| compound | symmetry | functional | average electron effective mass [m₀] |
|---|---|---|---|
| monoclinic Ge2SiSb3 | C2/m, no. 12 | ML-r²SCAN+rVV10 | 0.241 |
| tetragonal CdZnS2 | P-4m2, no. 115 | ML-r²SCAN, without spin-orbit coupling, over all directions | 0.185 |
| orthorhombic K3TlNbO3F3 | Aem2, no. 39 | ML-r²SCAN+rVV10 | 0.91 |
| monoclinic Ca(BrO3)2 | P21, no. 4 | ML-r²SCAN | 3.8 |